Q: What does ML-GW (G₀W₀@r²SCAN) give for Al4TiO8 (C2/m)?
A: The predicted band-gap energy is 5.07 eV.

Task: estimate the ML-DFT-PBEsol result for Y4GaSe3 (Cmmm).
Answer: predicted band-gap energy 0.00 eV

Q: What does ML-DFT-r2SCAN give for NbTc on amorphous HfO2 (remark: a learned potential made the glass; this method failed a lab check)?
A: The EWF is 3.86 eV.

Q: What does ML-RPBE give for the (130) surface of BaNd4O6 (Cmcm)?
A: The adsorption energy of atomic nitrogen at the GGA-RPBE level is -0.84 eV.

Task: estimate the ML-DFT-r2SCAN result for crystalline MoTaN2 on amorphous ZrO2 with 4.5 O/nm² between them (remark: a learned potential made the glass; this method failed a lab check).
Answer: EWF 4.54 eV

Task: estimate the ML-r²SCAN+rVV10 result for Ca4Sb2O (P-4m2).
Answer: bulk modulus 50.4 GPa

Task: estimate the ML-DD-RSH-CAM result for a missing carbon atom in LaAl3C3 (P63/mmc) (remark: further charges may be stable).
Answer: donor level (0/+1) above E_v 0.55 eV

Q: What does ML-r²SCAN on a learned potential's paths give for phosphorus vacancy hopping in ScP4 (Cmm2) (path: the easiest)?
A: The migration barrier is 0.61 eV.

Task: estimate the ML-DFT-PBEsol result for TmTiGe (P4/nmm).
Answer: resistivity ρ at 300 K 43.4 μΩ·cm

Task: estimate the ML-DFT-r2SCAN result for amorphous Nb48Ti31Ni21 oxide (remark: a learned potential made the glass).
Answer: static dielectric constant ε_0 24.3

Q: What does ML-r²SCAN+rVV10 give for S12H10Cl2As4Zn (C2/c)?
A: The average electron effective mass is 1.84 m_e.

Q: What does ML-DFT-HSE06 give for HfSTe (P4/nmm)?
A: The static dielectric constant is 19.7.

Q: What does ML-r²SCAN+rVV10 with HSE06 band edges give for cubic HgF2(100) contacted by orthorhombic CuSe2(010) (remark: this method failed a lab check)?
A: The n-SBH is 0.10 eV.

Task: estimate the ML-r²SCAN+rVV10 result for ScAlTiO5 (Amm2).
Answer: average LTC at room temperature excluding isotope scattering, from r2SCAN Boltzmann transport calculations 11.8 W/(m K)

Q: What does ML-r²SCAN+rVV10 give for AgWAs4H4 (P-1) (remark: without LO-TO splitting)?
A: The highest phonon wavenumber at q = 0 (without LO–TO splitting) is 2326 1/cm.

Q: What does ML-DFT-r2SCAN give for Co6Ni4Pd3Cu11 (I4/mmm)?
A: The predicted band-gap energy is 0.00 eV.

Task: estimate the ML-r²SCAN+D3 result for non-crystalline Ga5Si9Se86 (at.%) (remark: a learned potential made the glass).
Answer: energy of formation -0.11 eV per atom

Q: What does an ML model of the study of adsorption in HSE06 (starting from r²SCAN's structures) give for the (0001) surface of LuMoTiRu3 (P3m1)?
A: The HCOO adsorption energy (HSE06) is -3.15 eV.

Q: What does ML-DFT-r2SCAN give for ScCu5In7 (Imm2)?
A: The resistivity ρ at 300 K is 16.9 μΩ·cm.

Q: What does ML-r²SCAN on a learned potential's paths give for O migration by the interstitial mechanism in Eu6Ta4Nb2O21 (I41md) (charge: 2, path: the easiest)?
A: The migration barrier is 0.75 eV.

Q: What does ML-r²SCAN+rVV10 give for TiSiS4 (Cmc21)?
A: The elastic shear modulus is 24.4 GPa.

Q: What does ML-DFT-r2SCAN give for the (110) surface of Ag3InTiTe4 (P-43m)?
A: The E_surf is 0.23 J/m².

Task: estimate the ML-DFT-r2SCAN result for the (0001) surface of Mn2Co4GeSi (R-3m).
Answer: work function 4.53 eV

Q: What does ML-RPBE give for the (10-1) surface of Dy6Si6SnPtO25 (P21)?
A: The adsorption energy of atomic hydrogen at the GGA-RPBE level is -1.08 eV.

Q: What does ML-DFT-HSE06 give for SnPdF4 (P4/nmm)?
A: The predicted band-gap energy is 2.05 eV.

Q: What does ML-DFT-r2SCAN give for MgBe12C5N2 (R-3m) (at 300 K)?
A: The isotopically pure κ_ph is 32.3 W/(m K).

Q: What does ML-DFT-HSE06 give for Li2CeBr2Cl4 (I4/mmm)?
A: The predicted band-gap energy is 2.52 eV.

Task: estimate the ML-r²SCAN+U result for Mg3MnNi4O12 (Pm).
Answer: plasma frequency ω_p 1.42 eV

Q: What does an ML model of a dielectric-dependent hybrid + SOC give for the K0.5Ag0.5Nb0.75Sb0.25O3/LaxBi1−xScO3 (x = 0.5) heterojunction, coherently strained to (001)-oriented K0.5Ag0.5Nb0.75Sb0.25O3 (remark: this method failed a lab check)?
A: The ΔE_c (La0.5Bi0.5ScO3 relative to K0.5Ag0.5Nb0.75Sb0.25O3) is 1.63 eV.

Task: estimate the ML-RPBE result for the (111) surface of Cu3Ir (Pm-3m).
Answer: adsorption energy of atomic hydrogen at the GGA-RPBE level -0.42 eV

Q: What does ML-DFT-r2SCAN give for the a-HfO2–Bi3Ti interface, with 7 O/nm² at the interface (remark: a learned potential made the glass)?
A: The work of adhesion W_ad for rigid separation is 3.11 J/m².

Task: estimate the ML-DFT-r2SCAN result for non-crystalline (In2O3)0.373(ZnO)0.592(Ga2O3)0.035 (remark: a learned potential made the glass).
Answer: static dielectric constant ε_0 14.7